monoclinic ordered Ga₀.₅In₀.₅S (space group C2/c, no. 15)
functional: ML-r2SCAN+rVV10 shifted to the HSE06 gap
direct absorption onset at α = 10 μm⁻¹: 2.32 eV

monoclinic MnCaBaF₇ (space group P2₁/c, no. 14)
functional: ML-r2SCAN+U shifted to the HSE06 gap
direct absorption onset at α = 10 μm⁻¹: 6.67 eV

monoclinic VScLa₂S₆ (space group P2₁/c, no. 14)
functional: ML-r2SCAN shifted to the HSE06 gap
direct absorption onset at α = 10 μm⁻¹: 2.36 eV

triclinic SnGaZnBeSe₂S₂ (space group P1̄, no. 2)
functional: ML-r2SCAN+rVV10 shifted to the HSE06 gap
direct absorption onset at α = 10 μm⁻¹: 2.78 eV

monoclinic Li₃Ta₂P₃O₁₂ (space group P2₁/c, no. 14)
functional: ML-r2SCAN+U shifted to the HSE06 gap
direct absorption onset at α = 10 μm⁻¹: 2.99 eV

Cs3IrAu3S (space group P3m1)
functional: ML-r2SCAN shifted to the HSE06 gap+SOC
direct absorption onset at α = 10 μm⁻¹: 1.77 eV

tetragonal Sn₉PtK₄ (space group I4mm, no. 107)
functional: ML-r2SCAN shifted to the HSE06 gap+SOC
direct absorption onset at α = 10 μm⁻¹: 1.30 eV

rhombohedral NpMnCl₆ (space group R3̄, no. 148)
functional: ML-r2SCAN+rVV10 shifted to the HSE06 gap
direct absorption onset at α = 10 μm⁻¹: 3.98 eV

orthorhombic AlO₃Rb₃ (space group P2₁2₁2₁, no. 19)
functional: ML-r2SCAN shifted to the HSE06 gap
direct absorption onset at α = 10 μm⁻¹: 5.64 eV

Ca2AgZnF8 (space group P-1)
functional: ML-r2SCAN shifted to the HSE06 gap
direct absorption onset at α = 10 μm⁻¹: 4.32 eV

Sr3AlSb3 (space group Cmce)
functional: ML-r2SCAN+rVV10 shifted to the HSE06 gap
direct absorption onset at α = 10 μm⁻¹: 2.08 eV

Mg2CdBr6·12H2O (space group R-3)
functional: ML-r2SCAN+rVV10 shifted to the HSE06 gap
direct absorption onset at α = 10 μm⁻¹: 6.02 eV

monoclinic C₁₄H₁₂BrAgO₄ (space group C2, no. 5)
functional: ML-r2SCAN+rVV10 shifted to the HSE06 gap
direct absorption onset at α = 10 μm⁻¹: 4.52 eV

orthorhombic NbBa₂CsO₅ (space group Immm, no. 71)
functional: ML-r2SCAN shifted to the HSE06 gap
direct absorption onset at α = 10 μm⁻¹: 5.19 eV

monoclinic AgLaO₃ (space group P2₁/c, no. 14)
functional: ML-r2SCAN shifted to the HSE06 gap
direct absorption onset at α = 10 μm⁻¹: 2.83 eV

monoclinic Al₃Zr₂Na₂K₂HO₁₁ (space group C2/m, no. 12)
functional: ML-r2SCAN shifted to the HSE06 gap
direct absorption onset at α = 10 μm⁻¹: 6.74 eV

NaBeCl3 (space group P63/mmc)
functional: ML-r2SCAN+U+rVV10 shifted to the HSE06 gap
direct absorption onset at α = 10 μm⁻¹: 7.88 eV

tetragonal Sn₂Ti₃O₁₀ (space group P4₂/mnm, no. 136)
functional: ML-r2SCAN+rVV10 shifted to the HSE06 gap
direct absorption onset at α = 10 μm⁻¹: 4.44 eV

triclinic MoTlCl₆ (space group P1̄, no. 2)
functional: ML-r2SCAN+U+rVV10 shifted to the HSE06 gap
direct absorption onset at α = 10 μm⁻¹: 1.76 eV

F8H6ClNO4 (space group C2)
functional: ML-r2SCAN+rVV10 shifted to the HSE06 gap
direct absorption onset at α = 10 μm⁻¹: 6.78 eV

monoclinic Al₂Ca₅Fr₆H₂₂ (space group C2, no. 5)
functional: ML-r2SCAN shifted to the HSE06 gap
direct absorption onset at α = 10 μm⁻¹: 4.69 eV

orthorhombic NbMgO₂N (space group Pmc2₁, no. 26)
functional: ML-r2SCAN shifted to the HSE06 gap
direct absorption onset at α = 10 μm⁻¹: 3.75 eV

In2SeS (space group R3m)
functional: ML-r2SCAN+rVV10 shifted to the HSE06 gap
direct absorption onset at α = 10 μm⁻¹: 2.58 eV

monoclinic C₁₀H₈Cl₂N₂S₂Sn (space group C2/c, no. 15)
functional: ML-r2SCAN+rVV10 shifted to the HSE06 gap
direct absorption onset at α = 10 μm⁻¹: 3.83 eV